Neural-network predictions for real and hypothetical materials (not calculations):

Compound & Symmetry & System & Functional & Remark & Result \\
\hline
TbDyAl3Fe14 & R-3m & - & ML-r2SCAN & 4f moments left out & spin polarisation of current 65 % \\
Rb$_{4}$U$_{3}$O$_{8}$(PO$_{4}$)$_{2}$ & P2$_{1}$/m & - & ML-r²SCAN shifted to the HSE06 gap+SOC & - & birefringence at long wavelengths 0.067 \\
Al2CrO4 & I-4 & - & ML-r2SCAN & - & vibrational free energy (1000 K) -153 meV/atom \\
MgGa$_{2}$SnN$_{4}$ & P$\bar{4}$2$_{1}$c & T/K = 300 & ML-r2SCAN & - & isochoric heat capacity 2.38 MJ/(m³ K) \\
Hg$_{2}$Zn$_{2}$SF$_{6}$ & Fd$\bar{3}$m & - & ML-r²SCAN+U shifted to the HSE06 gap & - & Abbe number 27.8 \\
CdGa$_{4}$As$_{4}$Se & R3m & selenium vacancy ($\mathrm{V_{Se}}$) & ML-r²SCAN+rVV10 with HSE06 band edges & further charges may be stable & transition level below conduction band (0/-1) 0.03 eV \\
ordered SiSe$_{1.2}$S$_{0.8}$ & I$\bar{4}$ & T/K = 300 & ML-r2SCAN & - & median lifetime (heat carriers) 16.0 ps \\
V$_{4}$CrMo & P4/mmm & - & ML-r2SCAN & - & spin polarisation at Fermi level -18 % \\
Ir$_{2}$Cu$_{2}$Ca & C2/m & - & ML-r2SCAN & - & hydrostatic bulk modulus 143 GPa \\
CeLuO3 & Pnma & - & ML-r²SCAN+U & - & widest phonon gap 46 cm-1 \\
Ca$_{2}$YSbO & P4/mmm & - & ML-r2SCAN & - & resistivity times mean free path along best axis 14.5 ×10⁻¹⁶ Ω m² \\
CsLi$_{2}$MgH$_{5}$ & I4/mmm & - & ML-r2SCAN & - & hole mass (along c) 1.47 m_e \\